Estimates, from a fitted model

Table. ML-estimated formation enthalpy [eV/atom].
NiRh4 | 0.02
SnK2Cl4 [P4/mmm, no. 123] | -1.7
LaLiF4 | -4.1
K2O5 | -0.8
BaCsO2 | -2.0
Ti0.2Zr0.8B2 | -1.1
EuS3 | -1.4
Sn2CeO6 | -2.5
Ru2O3 | -1.0
SrCl2O10 | -0.54
Ce3In0.95Lu0.05O0.87 | -1.4
MoCo | -0.03
CuS0.8Se0.2 | -0.26
SbBr5 [C2/m] | -0.48
FeTeH8S8 | -0.25
K3H7Os [P42/mnm] | -0.31